Neural-network predictions for real and hypothetical materials (not calculations):

formula  space group  theory  remark  highest optical phonon frequency at Γ [1/cm]
TlSI  R3m  ML-HSE06+D3  without LO-TO splitting  357
Li₂MnZnCu₂O₈  P-1  ML-r²SCAN+U  without LO-TO splitting  717
Ge5O6  R-3m  ML-r²SCAN+rVV10  without LO-TO splitting  742
Ra₂CaNpO₆  C2/m  ML-r²SCAN+U  without LO-TO splitting  722
Nd₃Ga₃Au₂Se₆O₆  C2/c  ML-r²SCANh  without LO-TO splitting  676
K8BaAsP4ClO17  Cc  ML-PBE0  without LO-TO splitting  1164
Tl₂ZnB₂O₅  P-1  ML-r2SCAN  without LO-TO splitting  1367
Cs4RbF5  I4/m  ML-r2SCAN  without LO-TO splitting  229
Sr2TiO4  P21/c  ML-PBE0  without LO-TO splitting  821
MgZn₃Sn₆O₁₆  C2/m  ML-r²SCANh  without LO-TO splitting  698
GaO  P4₁2₁2  ML-r2SCAN  without LO-TO splitting  779
ZrHf2O6  P43212  ML-r2SCAN  without LO-TO splitting  798